| Crystal | Space group | Functional | Drude plasma energy ħΩ_p [eV] |
|---|---|---|---|
| BaFeGe | No. 129 | ML-DFT-r2SCAN | 0.8 |
| La2MgPd | I-4m2 | ML-DFT-r2SCAN | 2.7 |
| Y5Sc3O8 | R-3m | ML-DFT-r2SCAN | 4.7 |
| LaAu2Co2 | No. 139 | ML-DFT-r2SCAN | 3.1 |
| ScNi4Y | F-43m | ML-DFT-r2SCAN | 3.1 |
| Ca8Ge3P3Pt8 | No. 87 | ML-DFT-r2SCAN | 2.6 |
| Hf12C8As5 | P-6m2 | ML-DFT-r2SCAN | 3.2 |
| ZrPdHf | No. 189 | ML-DFT-r2SCAN | 2.8 |
| In3Sc2HfTe6 | No. 12 | ML-r²SCAN+rVV10 | 2.0 |
| WCrB | No. 62 | ML-DFT-r2SCAN | 4.0 |
| LaCoGe | No. 189 | ML-DFT-r2SCAN | 1.8 |
| Ag6ScBi | No. 123 | ML-DFT-r2SCAN | 4.6 |